| crystal | space group | functional | bulk modulus [GPa] |
|---|---|---|---|
| monoclinic Rh2Y2La3 | C2/m | ML-r²SCAN | 44.6 |